# Properties predicted by machine learning for materials that may not exist

InAs0.125P0.875/Al0.5625Ga0.4375As0.375Sb0.625 heterojunction, coherently strained to (001)-oriented GaSb | ML-HSE06 + SOC (remark: this method failed a lab check) | valence band lineup (InAs0.125P0.875 measured from Al0.5625Ga0.4375As0.375Sb0.625) -0.46 eV
barium mercury tin telluride BaHgSnTe4 in No. 40, Hg monovacancy (V_Hg) | ML-DFT-HSE06 (remark: further charges may be stable) | (−1/0) defect level above the top of the valence band 0.42 eV
amorphous B13Se82S5 | ML-r2SCAN+rVV10 (remark: a learned potential made the glass) | mass density (ρ) 3.88 g cm⁻³
Fe5CoZn6 intermetallic in No. 65 | ML-DFT-r2SCAN | estimated band gap 0.00 eV
ScGeS in P4/nmm, neutral S vacancy, S-rich | ML-r2SCAN+rVV10 | E_form 3.34 eV
Ba2RhO4 in I41/acd, (001) surface | ML-DFT-r2SCAN | E_surf 0.42 J/m2
Ru2MnSn in P4/mmm, (115) surface | an ML model of the study of adsorption in HSE06+D4 (starting from r2SCAN's structures) | adsorption energy E_ads of CO calculated using HSE06 with the D4 dispersion correction -2.58 eV
In0.1875Al0.625Ga0.1875N/AlN heterojunction, coherently strained to (0001)-oriented GaN | ML-HSE06 + SOC (remark: this method failed a lab check) | conduction band lineup (AlN measured from In0.1875Al0.625Ga0.1875N) 1.25 eV
Hf5Al3N (10-10) contact to Ca2SnO4 (010) | ML-r2SCAN+rVV10 with HSE06 band edges (remark: this method failed a lab check) | barrier height ΦBn 0.45 eV
Co5NaBi3 in P63/mcm, (10-10) surface | ML-RPBE | adsorption energy of OH calculated with the RPBE functional -0.09 eV
amorphous Sb58Ga22W20 oxide | ML-r2SCAN+rVV10 (remark: a learned potential made the glass) | energy of formation ΔEf -1.72 eV atom⁻¹
cubic TaN (100) on BaMoO3 (100) | ML-r2SCAN+rVV10 (remark: this method failed a lab check) | ideal work of separation 2.39 J/m2
InP/In0.3125Al0.6875As0.8125Sb0.1875 on InP(001) | ML-HSE06 + SOC (remark: this method failed a lab check) | valence band lineup (InP measured from In0.3125Al0.6875As0.8125Sb0.1875) -0.36 eV
lanthanum platinum boride LaPt6B2 in No. 191 | ML-DFT-r2SCAN | bulk modulus 200 GPa
Ni (111)/Si2N2O (110) (sinoite type) interface | ML-r2SCAN+rVV10 with HSE06 band edges | barrier height ΦBn 4.26 eV
amorphous 94.2La2O3-5.8ZrO2 (mol%) | ML-r2SCAN with HSE06's shift (remark: a learned potential made the glass; this method failed a lab check) | estimated band gap energy by the Tauc method 4.86 eV